Surrogate-model predictions

surrogate HSE06 gives As replacing a Ga atom next to Sn substituting for Ga in beta-Ga2O3 (C2/m) a neutral-state association energy of 0.05 eV.

ML-estimated HSE06 predicts that Al on Sn's site next to As on Sn's site in rutile SnO2 has a complex binding energy with E_F at mid-gap of 0.5 eV.

ML-estimated HSE06 predicts that interstitial Cr next to Si on the Al sublattice in wurtzite AlN has a complex binding energy for total charge +2 of -0.48 eV.

ML-HSE06 predicts that a Lu atom occupying a Zr site beside Ca at a Hf site in Hf0.5Zr0.5O2 in hafnia's polar orthorhombic form, with Hf and Zr in alternate (001) planes has an energy gain upon Ca_Hf(0) + Lu_Zr(-1) → Ca_Hf–Lu_Zr(-1) of 0.33 eV.

ML-predicted HSE06 gives a complex of P substituting for C and a H_i interstitial in diamond (C) an energy gain upon P_C(+1) + H_i(+1) → P_C–H_i(+2) of -1.22 eV.

ML-HSE06 predicts that migration of interstitial As in BeO (P63mc) (wurtzite, charge +1) has a long-range migration barrier of 1.19 eV.

estimated HSE06 predicts that a single Sn atom replacing Mo in the first coordination shell of In occupying one Mo site in 2H-MoS2 has an energy lowering upon pairing, In_Mo(-2) + Sn_Mo(-1) → In_Mo–Sn_Mo(-3) of -0.57 eV.

estimated HSE06 predicts that the interstitial Mn atom [+3] in rhombohedral LiTaO3 has a rate-limiting migration barrier of 1.8 eV.

ML-estimated HSE06 predicts that C on the O sublattice in the first coordination shell of Sb substituting for Zr in monoclinic ZrO2 has a Fermi-level-dependent binding energy at the host's own trapped hole's level of -1.26 eV.

estimated HSE06 gives a single As atom replacing Te as a nearest neighbour of the C_Te substitutional defect in zinc-blende CdTe (F-43m) a E_B (neutral) of 0.52 eV.

ML-estimated HSE06 gives the nearest-neighbour pair of Pd occupying one Si site and the V_Si defect in c-Si a neutral complex dissociation energy of 2.36 eV.

ML-predicted HSE06 predicts that a complex of Na at an interstitial site and substitutional P on the Si site at nearest-neighbour separation in low quartz (SiO2) has a binding energy for P_Si(+1) + Na_i(+1) → P_Si–Na_i(+2) of -1.29 eV.

surrogate HSE06 predicts that interstitial Fe directly beside the Cl-on-C substitution in 4H-SiC has an energy released by the reaction Cl_C(0) + Fe_i(0) → Cl_C–Fe_i(0) of 1.04 eV.

estimated r2SCAN gives the Se interstitial in charge state 0 in bixbyite In2O3 a hopping barrier for long-range diffusion of 1.22 eV.

ML-predicted r2SCAN gives Sb(Ge) diffusing via V(Ge) with charge 0 in Ge (Fd-3m) (diamond-cubic) a migration energy of 0.94 eV.

ML-HSE06 predicts that aluminum at a tungsten site paired with a rhenium atom occupying a tungsten site in bulk 2H-WS2 has a fixed-charge binding energy for Al_W(-3) + Re_W(+1) → Al_W–Re_W(-2) of 1.33 eV.

surrogate HSE06 predicts that the Mg_Si-O_Hf pair in hafnon, HfSiO4 (remark: shallow levels aren't counted) has a ε(+2/+1) referenced to the valence band edge of 0.78 eV.

ML-HSE06 predicts that a single Zr atom replacing Al in the first coordination shell of Ga on the O sublattice in α-Al2O3 has a complex binding energy with E_F at the valence band's top of -1.64 eV.

surrogate HSE06 gives the B_Zn-Cl_S complex in zinc-blende ZnS (F-43m) a binding energy of the +2 complex of -0.36 eV.

ML-r2SCAN predicts that migration of interstitial Ge in AlAs (F-43m) (zinc-blende, charge 0) has a migration energy of 0.99 eV.

ML-r2SCAN gives Sb interstitial with charge +3 in Sc2O3 (Ia-3) (bixbyite) a rate-limiting migration barrier of 1.83 eV.

surrogate HSE06 gives a single Br atom replacing O paired with Sr occupying one Ga site at nearest-neighbour distance in InGaZnO4 (P2/m) (an ordered alloy) a binding energy of the complex formed via Br_O(+1) + Sr_Ga(0) → Br_O–Sr_Ga(+1) of 0.7 eV.

ML-estimated HSE06 predicts that Fe replacing a Ge atom next to a H interstitial in alpha-quartz GeO2 (P3121) (remark: shallow levels aren't counted) has a transition level above valence band (+2/+1) of 0.28 eV.

surrogate HSE06 gives a nearest-neighbor pair of interstitial lithium and interstitial fluorine in monoclinic HfO2 (P21/c) (remark: shallow levels aren't counted) a transition level above valence band (+1/0) of 1.04 eV.

ML-r2SCAN predicts that mobile interstitial B carrying total charge +1 in fluorite CaF2 has a migration energy of 0.9 eV.

ML-HSE06 gives B on Ti's site next to N on O's site in anatase TiO2 a binding energy (positive if they attract) (between neutral defects) of 2.22 eV.

ML-estimated HSE06 predicts that As on O's site next to interstitial H in hexagonal La2O3 (P-3m1) (remark: shallow levels aren't counted) has a +8/+6 level relative to the VBM of 0.78 eV.

ML-HSE06 predicts that Se substituting for O paired with Te replacing an O atom in tetragonal SrTiO3 has an energy lowering upon pairing, Se_O(0) + Te_O(0) → Se_O–Te_O(0) of 0.09 eV.

ML-predicted HSE06 gives the +3 state of mobile interstitial Ga in Si3N4 (P63/m) (β-phase) a migration barrier of 0.16 eV.

surrogate r2SCAN predicts that vacancy-mediated Ti diffusion in ZnO (P63mc) (wurtzite, on Zn's site, paired with a vacancy of Zn, charge 0) has a migration energy of 1.5 eV.

ML-estimated HSE06 predicts that Mg on Ga's site next to Ti on In's site in In0.5Ga0.5As, with In and Ga in alternate (001) planes (the real alloy is mostly random) has a binding energy (positive if they attract) (Mg_Ga(-1) + Ti_In(+1) → Mg_Ga–Ti_In(0)) of 0.31 eV.

ML-HSE06 predicts that a Cu atom occupying a Ga site next to Zn at a Ga site in wurtzite GaN (P63mc) has a pair binding energy (Cu_Ga(-1) + Zn_Ga(-1) → Cu_Ga–Zn_Ga(-2)) of -0.26 eV.